hexagonal CdSe (11$\bar{2}$0) on a FeSi (100) substrate by ML-r2SCAN+rVV10 with HSE06 band edges → valence offset (film less substrate) -0.52 eV
InP (110) on an AlInN$_2$ (110) [wurtzite (10-10)] substrate by ML-r2SCAN+rVV10 with HSE06 band edges → valence offset (film less substrate) 1.13 eV
LiOH (001) on a CaMg$_2$N$_2$ (0001) substrate by ML-r2SCAN+rVV10 with HSE06 band edges → valence offset (film less substrate) -3.82 eV
SrF$_2$ (111) on a SnS (100) substrate by ML-r2SCAN+rVV10 with HSE06 band edges → valence offset (film less substrate) -4.93 eV
BaZrO$_3$ (110) on a Ba$_3$As$_2$O$_8$ (0001) substrate by ML-r2SCAN+rVV10 with HSE06 band edges → valence offset (film less substrate) 0.42 eV
MgS (100) on a Nb$_2$O$_5$ (001) substrate by ML-r2SCAN+rVV10 with HSE06 band edges → valence offset (film less substrate) 2.48 eV
MgF$_2$ (100) on an AgSbF$_6$ (110) substrate by ML-r2SCAN+rVV10 with HSE06 band edges → valence offset (film less substrate) -2.72 eV
TiO$_2$ (112) (I4$_1$/amd) on a cubic GeTe (110) substrate by ML-r2SCAN+rVV10 with HSE06 band edges → valence offset (film less substrate) -3.68 eV
GeS (100) on an AlGaAs$_2$ (112) [zincblende (110)] substrate by ML-r2SCAN+rVV10 with HSE06 band edges → valence offset (film less substrate) -0.05 eV
C2/m Ga4GeO8(001) on P-3m1 La2O3(01-11), fit 3 by ML-r2SCAN+rVV10 with HSE06 band edges → valence offset (film less substrate) -1.30 eV
Li$_2$CN$_2$ (213) on an InAs (100) substrate, lattice match 2 by ML-r2SCAN+rVV10 with HSE06 band edges → valence offset (film less substrate) -1.84 eV
ScAlN$_2$ (010) [wurtzite (10-10)] on an orthorhombic TiO$_2$ (001) substrate by ML-r2SCAN+rVV10 with HSE06 band edges → valence offset (film less substrate) 1.70 eV
ZnF$_2$ (110) on a CuGaSe$_2$ (101) substrate by ML-r2SCAN+rVV10 with HSE06 band edges → valence offset (film less substrate) -4.45 eV
Fm-3m LiBr(100) on Ia-3 Ho2O3(110) by ML-r2SCAN+rVV10 with HSE06 band edges (remark: 4f levels left out) → valence offset (film less substrate) 0.38 eV
Sc$_2$O$_3$ (110) on a ZnSnAs$_2$ (100) substrate by ML-r2SCAN+rVV10 with HSE06 band edges → valence offset (film less substrate) -3.16 eV
TiO$_2$ (112) (I4$_1$/amd) on a Cu$_3$NbS$_4$ (110) substrate by ML-r2SCAN+rVV10 with HSE06 band edges → valence offset (film less substrate) -2.64 eV
La$_2$SiO$_5$ (010) on a NaLuS$_2$ (0001) substrate by ML-r2SCAN+rVV10 with HSE06 band edges → valence offset (film less substrate) -2.06 eV
rhombohedral Al$_2$O$_3$ (0001) on a Cu$_2$MgSiSe$_4$ (010) substrate by ML-r2SCAN+rVV10 with HSE06 band edges → valence offset (film less substrate) -2.09 eV
K$_2$BeH$_4$ (001) (I4/mmm) on an Al$_5$C$_3$N (0001) substrate by ML-r2SCAN+rVV10 with HSE06 band edges → valence offset (film less substrate) -1.67 eV
CuAlTe$_2$ (110) on a KCl (100) substrate by ML-r2SCAN+rVV10 with HSE06 band edges → valence offset (film less substrate) 3.41 eV
LiCl (100) on an InAs (110) substrate, lattice match 2 by ML-r2SCAN+rVV10 with HSE06 band edges → valence offset (film less substrate) -2.98 eV
RbLuSe$_2$ (11$\bar{2}$0) on a hexagonal MoTe$_2$ (0001) substrate by ML-r2SCAN+rVV10 with HSE06 band edges → valence offset (film less substrate) 0.01 eV
SmSF (001) on a monoclinic ZrO$_2$ (110) substrate by ML-r2SCAN+rVV10 with HSE06 band edges (remark: 4f levels left out) → valence offset (film less substrate) 0.87 eV
SrS (100) on a SnSe (010) (Cmcm) substrate by ML-r2SCAN+rVV10 with HSE06 band edges → valence offset (film less substrate) -1.39 eV